Estimates, from a fitted model

# ML-estimated band-gap energy [electron volts]; ML-estimated formation enthalpy [eV/atom]
Ca0.01Zn0.99O is 3.29 -1.82
BaCo8Se8 is 0.47 -0.51
Al4AsP3 is 2.25 -0.76
Ga3Se2NO11 is 4.35 -1.36
CdIn4Sb4Se0.99Te0.01 is 0.34 -0.23
C3Br9.96N0.04AsI is 2.63 -0.05
KMnF2.4Cl0.6 is 6.84 -2.83
KSbMoO6 is 3.04 -1.93